ML-r²SCAN predicts that MgSiO3 in Cmme has an estimated band-gap energy of 5.1 eV.
ML-r²SCAN predicts that In39PdPt12Au17O3 in P4mm has a Drude plasma frequency of 4.4 eV.
ML-r²SCAN predicts that amorphous SiO2/HfO2 with a mixed-oxide dipole layer (50% Rb, 50% Y) (remark: a learned potential made the glass; this method failed a lab check; the HfO2 is largely crystalline) has a threshold voltage shift ΔVth of -1.26 V.
ML-r²SCAN+rVV10 predicts that R-3m RbLuO2(10-14)/Pm-3m BaSnO3(100) (remark: this method failed a lab check) has an interfacial work of separation of 2.1 J/m².
ML-r²SCAN gives a (110)-oriented surface of Al9Y5La10 in Fd-3m a WF of 3.1 eV.
ML-r²SCAN predicts that amorphous Si86La14 oxide (remark: a learned potential made the glass) has an ε(0) of 5.9.
ML-r²SCAN+rVV10 with HSE06 band edges gives W(110) on BaSO4(001) (baryte structure) an n-type Schottky barrier of 3.6 eV.
ML-r²SCAN+rVV10 predicts that the (21-30) surface of In3W2Se7 in P-6 has a VBM depth below vacuum of 5.0 eV.